Crystal; Space group; Case; Functional; Remark; Result
H-terminated diamond(111) covered by Ti5Si3; -; -; ML-r2SCAN with HSE06 band edges; this method failed a lab check; Schottky barrier Φn 4.83 eV
rhombohedral TaAgP2 (tantalum silver phosphide); #166; (10-14)-oriented surface; ML-r²SCAN; -; r²SCAN adsorption energy of F -0.81 eV
Ba3RhO5; P-3c1; -; ML-r2SCAN+U; -; estimated band gap 0.17 eV
monoclinic Li2ZnAlF7 (lithium zinc aluminum fluoride); #4; -; ML-r²SCAN; -; hole effective mass 9.2 m₀
Ca3Sc2N4; C2/c; Sc on Ca's site; ML-HSE06; further charges may be stable; (+/0) charge transition level above the VBM 2.62 eV
hexagonal Ba3InRuPdO9; #186; -; ML-HSE06; -; optical permittivity ε_opt 5.22
trigonal MgSiTeO6; #149; -; ML-r²SCAN; -; static k value 9.3
1L WSi2N4 contacted by Td-WTe2; -; -; ML-r2SCAN+rVV10 with HSE06 band edges; this method failed a lab check; Schottky barrier Φn 1.58 eV
ZnSe(001) covered by NbZn3; -; -; ML-r²SCAN; -; γ_int 0.98 J m-2
rhombohedral Li4ScPu3Se8 (lithium scandium plutonium selenide); #166; -; ML-HSE06; -; estimated band gap 1.88 eV
orthorhombic LiY2Ge3 (lithium yttrium germanide); #58; -; ML-r²SCAN; -; formation enthalpy -0.79 eV atom⁻¹
AlP(001) covered by HfNi2Si2; -; -; ML-r²SCAN; -; γ_int 1.09 J m-2
6H-SiC(0001) covered by TiNi; -; -; ML-r2SCAN with HSE06 band edges; this method failed a lab check; Schottky barrier Φn 0.83 eV
cubic Pd3Bi2S2 (palladium bismuth sulfide); #199; -; ML-r²SCAN; -; plasma frequency 3.21 eV
amorphous SiO2/HfO2 stack with an oxide layer whose cations are 50% niobium and 50% polonium; -; -; ML-r²SCAN; "a learned potential made the glass; this method failed a lab check; the HfO2 is largely crystalline"; ΔVt -0.784 V
Ni3Cd2; P4/m; (121) surface; an ML model of the study of adsorption in HSE06+D4 (starting from r2SCAN's structures); -; HSE06+D4 adsorption energy of hydrogen -0.83 eV
trigonal RbNa2AuO2 (rubidium sodium gold oxide); #156; -; ML-r²SCAN; -; formation enthalpy -1.16 eV atom⁻¹
tetragonal Zr8NbZn14SiGe7; #123; -; ML-r²SCAN; -; plasma frequency 3.34 eV
LaNbO4; I41/a; Nb vacancy; ML-r2SCAN with HSE06 band edges; further charges may be stable; (+/0) charge transition level above the VBM 2.02 eV
monoclinic Ca4Ti5Si4O22; #12; -; ML-r²SCAN; without LO-TO splitting; ω_max(Γ) 1083 cm⁻¹
ZnO(0001) covered by Mo3Ga; -; -; ML-r2SCAN with HSE06 band edges; this method failed a lab check; Schottky barrier Φn -0.28 eV
monoclinic Ba4CuZnW2O12; #12; -; ML-r²SCAN; -; estimated band gap 1.27 eV
cubic W; #229; Al at infinite dilution; ML-r²SCAN; -; enthalpy of solution from the pure element 0.02 eV
triclinic C7H8CuIN2O; #2; -; ML-r2SCAN+rVV10; -; estimated band gap 1.43 eV
tetragonal Mg2TeS(101) surface; #122; from the bulk band edges; ML-HSE06; -; ionization energy 6.54 eV
ZnNi2O6; P-31m; at 300 K; ML-r2SCAN+U; -; isotope-pure lattice thermal conductivity (LTC) 12.2 W/m-K
monoclinic B8SbAs5P2; #6; -; ML-r²SCAN; -; average electron effective mass 0.36 m₀
amorphous (Sc2O3)0.73(Al2O3)0.16(Ta2O5)0.11; -; -; ML-HSE06; a learned potential made the glass; estimated gap with tail states 5.05 eV
amorphous (GeO2)0.87(TeO2)0.13; -; -; ML-r2SCAN+rVV10; a learned potential made the glass; E-modulus 45.0 GPa
ZnS2O7; P-1; interstitial H; an ML model of the study of a defect (r2SCAN+rVV10, against HSE06's band edges); further charges may be stable; E_form (mid-gap Fermi level, growth conditions favoring the defect) 1.40 eV
orthorhombic Cd2ZnTe2Se; #36; point defect Li(Zn); ML-DD-RSH-CAM; further charges may be stable; (0/−) charge transition level above the VBM 0.06 eV
amorphous (ZrO2)0.532(TiO2)0.312(Bi2O3)0.11(P2O5)0.046; -; -; ML-r2SCAN+rVV10; a learned potential made the glass; E-modulus 100 GPa